Estimated by a model fitted to DFT

orthorhombic CdP2(010)/orthorhombic AlGaN2(010) [wurtzite (10-10)] interface / ML-predicted r2SCAN+rVV10 / work of separation per unit area 1.1 J m⁻²
tetragonal SrO2(001)/wurtzite CuI(10-10) interface / ML-predicted r2SCAN+rVV10 / work of separation per unit area 0.3 J m⁻²
NaCl-type InTe(110)/cubic VN(100) interface / ML-predicted r2SCAN+rVV10 / work of separation per unit area 0.8 J m⁻²
cubic HfW2(100)/ζ-Fe2N-type V2C(110) interface / ML-predicted r2SCAN+rVV10 / work of separation per unit area 5.5 J m⁻²
orthorhombic Ag3Sn(100)/trigonal MgCl2(0001) interface / ML-predicted r2SCAN+rVV10 (remark: this method failed a lab check: work of separation) / work of separation per unit area 0.2 J m⁻²
Pt3Sn(111) deposited on Sc2Si2O7(110) (thortveitite type) / ML-predicted r2SCAN+rVV10 (remark: this method failed a lab check: a work of adhesion's change between two substrates) / interface separation energy 0.7 J m⁻²
P-4m2 Ga2AsP(112) [zincblende (110)] on Ia-3 Pr2O3(110) / ML-predicted r2SCAN+rVV10 / work of separation per unit area 1.5 J m⁻²
hexagonal Zr5Si3(10-10)/monoclinic SrNb2O6(010) interface / ML-predicted r2SCAN+rVV10 (remark: this method failed a lab check: work of separation) / work of separation per unit area 2.2 J m⁻²